Neural-network predictions for known or invented materials.

At the ML-r2SCAN+rVV10 level, Ba₂Ag₂NpS₅ (C2/m, no. 12) shows a mean electron mass of 7 m_e.
According to ML-r2SCAN+rVV10, Y₂BiSbS₆ (C2/m, no. 12) has a mean electron mass of 0.6 m_e.
According to ML-r²SCAN, SrAg₂SnSeS₃ (P1, no. 1) has a mean electron mass of 0.27 m_e.
At the ML-r2SCAN+rVV10 level, PbSnTeSe (R3m) shows a mean electron mass of 0.19 m_e.
According to ML-r2SCAN+rVV10, Rb₈ScGaTe₅Se₂ (P2₁/c, no. 14) has a mean electron mass of 1.5 m_e.
At the ML-r²SCAN level, Be₂Al₁₀Hg₃Se₁₅S₅ (P1, no. 1) shows a mean electron mass of 0.3 m_e.
At the ML-r²SCAN level, AsAu₃F₁₂ (P3̄, no. 147) shows a mean electron mass of 1.6 m_e.
According to ML-r²SCAN, TlSc(MoO₃)₂ (C2/c, no. 15) has a mean electron mass of 2.6 m_e.
According to ML-r²SCAN, InTa₃N₆ (P3̄1m, no. 162) has a mean electron mass of 0.6 m_e.
At the ML-r2SCAN+rVV10 level, FrEuCl3 (P4/mbm) shows a mean electron mass of 0.4 m_e.
According to ML-r2SCAN+rVV10, KAu₂PuCl₆ (R3̄, no. 148) has a mean electron mass of 27 m_e.
At the ML-r²SCAN level, Rb₄MgF₆ (R3̄c, no. 167) shows a mean electron mass of 0.5 m_e.
According to ML-r2SCAN+U, Cs2Fe2VO5(PO4) (C2/m) has a mean electron mass of 22 m_e.
According to ML-r2SCAN+rVV10, CsRb₂Mg₂SnCl₉ (P1̄, no. 2) has a mean electron mass of 1.4 m_e.
At the ML-r2SCAN+U level, LaCrNiO₆ (P3̄1c, no. 163) shows a mean electron mass of 5 m_e.
At the ML-r²SCAN level, Tl₄B₃SbO₈ (R3̄, no. 148) shows a mean electron mass of 0.8 m_e.
According to ML-r2SCAN+U, Co2Cu7AsSe2O20 (C2/c) has a mean electron mass of 6 m_e.
According to ML-r²SCAN, Mg₂TaNi₃Sb₃ (Cc, no. 9) has a mean electron mass of 0.9 m_e.
According to ML-HSE06 with spin-orbit coupling where it matters, over all directions, Zn4TeS3 (I-42m) has a mean electron mass of 0.19 m_e.
According to ML-r²SCAN, K₃Sb(PO₃)₃F₃ (Cmc2₁, no. 36) has a mean electron mass of 4 m_e.
According to ML-r2SCAN+rVV10, MgP2 (P43212) has a mean electron mass of 0.8 m_e.
At the ML-r2SCAN+U level, Sc2TiO5 (Cmc21) shows a mean electron mass of 4 m_e.
At the ML-r²SCAN level, Rb₂MnHfO₄ (P2/m, no. 10) shows a mean electron mass of 0.6 m_e.
According to ML-r2SCAN+U, Ca5VCr3O13F3 (Cmc21) has a mean electron mass of 14 m_e.